Values estimated by a neural network for possibly hypothetical materials (not calculations):

compound, symmetry, system, theory, remark, result
Zr10Cu2Ni7Sb7P4, P42/n, (100) surface, ML-r²SCAN, -, work function 4.1 eV
InP–Hg0.375Mg0.625Se0.8125Te0.1875 heterointerface grown on GaSb(001), -, -, ML-HSE06 + SOC, this method failed a lab check, hole barrier from the first layer into the second 0.4 eV
ilmenite-type CaSnO3(10-14)/trigonal Si3N4(10-10), -, -, ML-r²SCAN+rVV10, this method failed a lab check, work of separation 2.8 J/m²
Mn14H19BrO2, #2, -, ML-r²SCAN+rVV10, -, hole mass 9 m_e
CaIn15Sn4, #123, -, ML-r²SCAN, -, bulk modulus 41 GPa
CaLaAuTe3, #63, -, ML-r²SCAN+rVV10, -, formation energy -1.4 eV per atom
monazite-type LaPO4(001) with an Ir(111) overlayer, -, -, ML-r²SCAN+rVV10 with HSE06 band edges, -, electron barrier 3.9 eV
Sr2Ta6Cd3Ni2O22, P-6m2, at 300 K, ML-r²SCAN+U, -, isotopically pure lattice thermal conductivity 1.8 W/(m K)